{"formula": "Ag₂SiSe₃", "sg": "Cc", "xc": "ML-r2SCAN and r2SCAN+rVV10", "high-frequency dielectric constant ε_∞": 7.60}
{"formula": "amorphous Sb24Ge11Si8Se57", "xc": "an ML model of a learned potential", "mass density [g cm⁻³]": 4.56}